Surrogate-model predictions

Q: What does surrogate HSE give for Sn on Al's site next to interstitial Be in theta-Al2O3 (C2/m) (remark: shallow levels aren't counted)?
A: The transition level above valence band (+1/-1) is 5.62 eV.

Q: What does ML-estimated HSE give for a Li<sub>i</sub>-O<sub>N</sub> pair in wurtzite gallium nitride (P6<sub>3</sub>mc, #186) (remark: shallow levels aren't counted)?
A: The transition level above valence band (+2/0) is 3.09 eV.

Q: What does ML-estimated HSE give for Ga on O's site next to I on O's site in α-quartz SiO2 (P3221) (remark: shallow levels aren't counted)?
A: The transition level above valence band (0/-1) is 6.87 eV.

Task: estimate the estimated HSE result for a V<sub>C</sub>-In<sub>Si</sub> pair in 4H-silicon carbide (remark: shallow levels aren't counted).
Answer: transition level above valence band (+1/0) 1.86 eV

Task: estimate the ML-estimated HSE result for a F<sub>i</sub>-C<sub>i</sub> pair in monoclinic hafnia (P2<sub>1</sub>/c, #14) (remark: shallow levels aren't counted).
Answer: transition level above valence band (+3/+1) 2.93 eV

Q: What does ML-predicted HSE give for a Fe<sub>i</sub>-Mo<sub>B</sub> pair in cubic boron nitride (BN) (F-43m, #216) (remark: shallow levels aren't counted)?
A: The transition level above valence band (+4/+3) is 0.29 eV.

Task: estimate the ML-HSE result for a Ni<sub>i</sub>-Te<sub>O</sub> pair in monoclinic gallium(III) oxide (remark: shallow levels aren't counted).
Answer: transition level above valence band (+1/0) 3.2 eV